{"formula": "Au8F48InSb7", "sg": "P-1", "xc": "ML-r2SCAN+rVV10", "modulus of elasticity in shear [GPa]": 8}
{"formula": "(0001)-oriented CN4Th2 surface", "sg": "P-3m1", "case": "from the bulk band edges", "xc": "ML-DFT-HSE06", "ionization potential (IP) [eV]": 5.3}
{"formula": "Ru2B3/InGaP2(110)", "xc": "ML-r2SCAN with HSE06 band edges", "remark": "this method failed a lab check", "ΦBn [eV]": 0.7}
{"formula": "(100)-oriented Fe3Mo9O27Si4 surface", "sg": "P-1", "case": "from the bulk band edges", "xc": "ML-DFT-HSE06", "ionization potential (IP) [eV]": 5.5}